Predictions of a model fitted to DFT for real and hypothetical materials (not calculations)

1. InAu3Sc4 in #229, neutral In vacancy (V_In), In-rich: ML-r2SCAN meta-GGA energy of formation 1.58 eV
2. MgGe2 in #63, neutral Mg vacancy (V_Mg), Mg-rich: ML-r2SCAN meta-GGA energy of formation 1.04 eV
3. CoNd3SbS7 in #173, neutral S vacancy (V_S), S-rich: ML-r2SCAN meta-GGA energy of formation 1.61 eV
4. AlLa3Ge in #26, neutral Ge vacancy (V_Ge), Ge-rich: ML-r2SCAN meta-GGA energy of formation 2.71 eV
5. Ti5Al4CaN10 in #156, neutral N vacancy (V_N), N-rich: ML-r2SCAN meta-GGA energy of formation 3.38 eV
6. RuNb4Ta5 in #123, neutral Nb vacancy (V_Nb), Nb-rich: ML-r2SCAN meta-GGA energy of formation 2.93 eV
7. Na7O2(PO4) in Cc, neutral O vacancy, O-rich: ML-GGA-PBEsol energy of formation 4.26 eV
8. TaNa2RbO4 in #160, neutral Na vacancy (V_Na), Na-rich: ML-r2SCAN meta-GGA energy of formation 4.67 eV